Estimated by a model fitted to DFT

At the ML-estimated r2SCAN+rVV10 level, WSi2(001) on top of Cu3AsS4(110) (remark: this method failed a lab check: work of separation) shows a work of separation of 1.6 J/m2.
According to ML-estimated r2SCAN+rVV10, AlP(100) on top of Ba2NF(10-14) has a work of separation of 1.8 J/m2.
At the ML-estimated r2SCAN+rVV10 level, LaS(100) on top of ZnSe(110) (remark: this method failed a lab check: work of separation) shows a work of separation of 0.9 J/m2.
According to ML-estimated r2SCAN+rVV10, tetragonal YSi2(103) on top of ScSi(010) has a work of separation of 1.8 J/m2.
According to ML-estimated r2SCAN+rVV10, CrO2(110) on top of RuO2(100) has a work of separation of 1.1 J/m2.
According to ML-estimated r2SCAN+rVV10, ScAs(100) on top of CuSe2(001) has a work of separation of 0.9 J/m2.
According to ML-estimated r2SCAN+rVV10, the W(110)/anti-CdI2-type Ta2C(01−12) interface (remark: this method has passed no lab check, and failed one on pairs that react) has a work of separation of 4.3 J/m2.
At the ML-estimated r2SCAN+rVV10 level, BiI3(01-12) on top of NaLuS2(10-14) shows a work of separation of 0.4 J/m2.
According to ML-estimated r2SCAN+rVV10, RbO(011) on top of monoclinic BiVO4(11-1) has a work of separation of 0.6 J/m2.
According to ML-estimated r2SCAN+rVV10, P63/mmc Li3P(0001) on P21/c NdCuS2(001) has a work of separation of 0.6 J/m2.
According to ML-estimated r2SCAN+rVV10, PtF4(100) on top of MgAl2O4(111) has a work of separation of 2.3 J/m2.
According to ML-estimated r2SCAN+rVV10, NaCl(100) on top of LaOBr(001) has a work of separation of 0.1 J/m2.
At the ML-estimated r2SCAN+rVV10 level, Pnnm CuSe2(101) on Pa-3 MgSe2(100) (remark: this method failed a lab check: work of separation) shows a work of separation of 0.7 J/m2.
At the ML-estimated r2SCAN+rVV10 level, Fm-3m InTe(100) on Cmcm Fe3Al2Si4(001) shows a work of separation of 1.6 J/m2.
At the ML-estimated r2SCAN+rVV10 level, Mo2C(010) on top of Nb6C5(11-1) shows a work of separation of 4.7 J/m2.
According to ML-estimated r2SCAN+rVV10, I4/mmm Ba4Sb2O(001) on 4H SiC(11-20) has a work of separation of 1.2 J/m2.
At the ML-estimated r2SCAN+rVV10 level, Bi3Se4(0001) on top of VB(001) shows a work of separation of 2 J/m2.
According to ML-estimated r2SCAN+rVV10, Fm-3m TiC(100) on P-3m1 PtS2(0001) (remark: this method failed a lab check: work of separation) has a work of separation of 0.7 J/m2.
According to ML-estimated r2SCAN+rVV10, Ti(0001) on top of ScNbO4(010) (remark: this method failed a lab check: work of separation) has a work of separation of 2.9 J/m2.
At the ML-estimated r2SCAN+rVV10 level, V5Si3(100) on top of BaMoO3(100) shows a work of separation of 3.7 J/m2.
According to ML-estimated r2SCAN+rVV10, bcc W(110) on top of RbYS2(10-14) (remark: this method failed a lab check: work of separation) has a work of separation of 1.2 J/m2.
According to ML-estimated r2SCAN+rVV10, HoRh(110) on top of Ta3Al2C(100) has a work of separation of 3.5 J/m2.
According to ML-estimated r2SCAN+rVV10, Ag(111) on BaSO4(100) (baryte structure) (remark: this method failed a lab check: a work of adhesion's change between two substrates) has a work of separation of 0.4 J/m2.
At the ML-estimated r2SCAN+rVV10 level, MoC(10-10) on top of RuP2(101) (remark: this method failed a lab check: work of separation) shows a work of separation of 3.5 J/m2.